Surrogate-model predictions for known or invented materials.

[ML-r2SCAN+U+rVV10] TiPbI6 (space group P-31m, no. 162): hole mass = 1.1 mₑ
[ML-r2SCAN+U] BiCe3O4Cl4 (space group Pmm2, no. 25): hole mass = 38 mₑ
[ML-r2SCAN+U] Mn2CoKO6 (space group P-31m, no. 162): hole mass = 5 mₑ
[ML-r2SCAN+rVV10] ordered K0.5Rb0.5Na2ScBr6 (space group C2, no. 5): hole mass = 7 mₑ
[ML-r2SCAN+rVV10] LaNaK2Cl6 (space group P-1, no. 2): hole mass = 8 mₑ
[ML-r2SCAN+rVV10] Ga3InSe5 (space group I212121, no. 24): hole mass = 1.1 mₑ
[ML-r2SCAN+rVV10] HgSrRbBr5 (space group P63/mmc, no. 194): hole mass = 2.6 mₑ
[ML-DFT (r2SCAN)] Al3Ba2Sr7O12F3 (space group P1, no. 1): hole mass = 6 mₑ
[ML-r2SCAN+rVV10] O12H12Br4NaN2 (space group P-1): hole mass = 12 mₑ
[ML-DFT (r2SCAN)] ordered Sr1.5Ca0.5PuAuO6 (space group I4/mmm, no. 139): hole mass = 2.9 mₑ
[ML-r2SCAN+rVV10] YGdRb2Se4 (space group P-3m1, no. 164): hole mass = 0.9 mₑ
[ML-r2SCAN+rVV10] C4N4S4Cl2PF6 (space group C2/c, no. 15): hole mass = 6 mₑ